Surrogate-model predictions for real and hypothetical materials (not simulated directly):

We ran ML-RPBE on the (11-26) Fe<sub>6</sub>Co<sub>3</sub>Sn<sub>7</sub>Ge<sub>2</sub> surface in No. 183 and found that its H adsorption energy (RPBE) is -0.48 eV.
When the (001) Hf<sub>2</sub>CrN<sub>3</sub> surface in No. 139 is calculated with an ML model of the study of adsorption in HSE06 (starting from r2SCAN's structures), the H adsorption energy (HSE06) is -0.16 eV.
We ran ML-DFT-r2SCAN on the (110) surface of Ag2AuSiS4 in I-42m and found that its DFT-r2SCAN adsorption energy of atomic hydrogen is -0.66 eV.
When the (001) Pd<sub>6</sub>B surface in No. 15 is calculated with ML-RPBE, the O adsorption energy (RPBE) is 0.89 eV.
We ran ML-DFT-r2SCAN on the (120) Zr<sub>4</sub>Nb<sub>7</sub>V surface in No. 8 and found that its DFT-r2SCAN adsorption energy of atomic hydrogen is -1.18 eV.
We ran ML-RPBE on the (11-20) NbAg<sub>3</sub>Sn<sub>4</sub> surface in No. 156 and found that its ΔE<sub>ads</sub>(CO) at the RPBE level is -1.12 eV.
We ran an ML model of the study of adsorption in HSE06 (starting from r2SCAN's structures) on the (112) face of magnesium orthogermanate (Mg<sub>2</sub>GeO<sub>4</sub>) in No. 74 and found that its H adsorption energy (HSE06) is -0.45 eV.
When the (100) ZrNi<sub>2</sub>Ir surface in No. 59 is calculated with ML-RPBE, the O adsorption energy (RPBE) is -0.83 eV.
We ran ML-RPBE on the (10-10) surface of W2BaC in P63/mmc and found that its ΔE<sub>ads</sub>(CO) at the RPBE level is -1.91 eV.
We ran ML-BEEF-vdW, on RPBE's structures on the (0001) Al<sub>4</sub>Pd<sub>5</sub>Sb<sub>4</sub> surface in No. 160 and found that its BEEF-vdW adsorption energy of CO is -0.33 eV.
We ran an ML model of the study of adsorption in HSE06 (starting from r2SCAN+rVV10's structures) on the (10-17) Li<sub>2</sub>BaMg<sub>2</sub>GeTe<sub>2</sub> surface in No. 166 and found that its O adsorption energy (HSE06) is -0.20 eV.
When the (301) orthorhombic dinickel germanide surface is calculated with ML-DFT-r2SCAN, the DFT-r2SCAN adsorption energy of atomic oxygen is 0.42 eV.
When the (130) Ta<sub>3</sub>ZnSiOs surface in No. 86 is calculated with ML-RPBE, the ΔE<sub>ads</sub>(CO) at the RPBE level is -2.02 eV.
When the (221) Mg<sub>3</sub>GeN surface in No. 221 is calculated with an ML model of the study of adsorption in HSE06+D4 (starting from r2SCAN's structures), the E<sub>ads</sub>(O) from HSE06+D4 is -1.71 eV.
When the (10-10) Sc<sub>2</sub>MnNi<sub>3</sub> surface in No. 194 is calculated with ML-RPBE, the C adsorption energy (RPBE) is 1.32 eV.
When the (100) surface of Y4Pb3 in I-43d is calculated with an ML model of the study of adsorption in HSE06+D4 (starting from r2SCAN's structures), the E<sub>ads</sub>(H) from HSE06+D4 is -0.93 eV.
We ran an ML model of the study of adsorption in HSE06+D4 (starting from r2SCAN's structures) on the (010) surface of Sc5WRu6 in Cmmm and found that its E<sub>ads</sub> of OH (HSE06+D4) is -2.02 eV.
When the (10-110) MgTi<sub>4</sub>C<sub>2</sub>Co<sub>3</sub> surface in No. 166 is calculated with an ML model of the study of adsorption in HSE06 (starting from r2SCAN's structures), the Cl adsorption energy (HSE06) is -2.53 eV.
We ran ML-RPBE on the (10-2) Sr<sub>3</sub>AsP surface in No. 14 and found that its H adsorption energy (RPBE) is 0.06 eV.
We ran an ML model of the study of adsorption in HSE06 (starting from r2SCAN+rVV10's structures) on the (001) SrPtGa surface in No. 62 and found that its CO adsorption energy (HSE06) is -1.01 eV.
When the (110) surface of NiRhGe2 in Pmc21 is calculated with an ML model of the study of adsorption in HSE06 (starting from r2SCAN's structures), the CO adsorption energy (HSE06) is -1.34 eV.
When the (10-11) Ba<sub>3</sub>Pd<sub>2</sub> surface in No. 148 is calculated with ML-RPBE, the ΔE<sub>ads</sub>(OH) at the RPBE level is -1.84 eV.
We ran ML-DFT-r2SCAN on the (10-12) ordered Rb<sub>2.5</sub>Na<sub>0.5</sub>As surface in No. 194 and found that its DFT-r2SCAN adsorption energy of atomic oxygen is -0.46 eV.
When the (100) surface of Mn11Sn8 in Pnma is calculated with ML-DFT-r2SCAN, the DFT-r2SCAN adsorption energy of atomic hydrogen is -0.79 eV.
We ran ML-RPBE on the (021) Ho<sub>4</sub>CdS<sub>7</sub> surface in No. 8 and found that its C adsorption energy (RPBE) is 4.19 eV.
When the (130) Pt<sub>2</sub>CuGe surface in No. 71 is calculated with an ML model of the study of adsorption in HSE06 (starting from r2SCAN's structures), the OH adsorption energy (HSE06) is 0.21 eV.
When the (100) ZnIr<sub>3</sub> surface in No. 59 is calculated with ML-RPBE, the ΔE<sub>ads</sub>(CO) at the RPBE level is -1.77 eV.
When the (102) Pd<sub>5</sub>PtCu<sub>4</sub> surface in No. 123 is calculated with ML-RPBE, the H adsorption energy (RPBE) is -0.43 eV.
We ran ML-DFT-r2SCAN on the (010) surface of Al2CrS4 in P-1 and found that its ΔE<sub>ads</sub>(NH<sub>2</sub>) at the r²SCAN level is -0.25 eV.
We ran ML-DFT-r2SCAN on the (105) Ti<sub>2</sub>Cr<sub>3</sub>CoPd<sub>2</sub>Se<sub>4</sub> surface in No. 123 and found that its ΔE<sub>ads</sub>(H<sub>2</sub>O) at the r²SCAN level is -0.81 eV.
We ran ML-RPBE on the (112) Pd<sub>3</sub>Bi<sub>5</sub>Te surface in No. 107 and found that its ΔE<sub>ads</sub>(CO) at the RPBE level is -0.57 eV.
When the (10-17) PdRu<sub>6</sub> surface in No. 166 is calculated with ML-RPBE, the ΔE<sub>ads</sub>(CH<sub>3</sub>) at the RPBE level is 0.61 eV.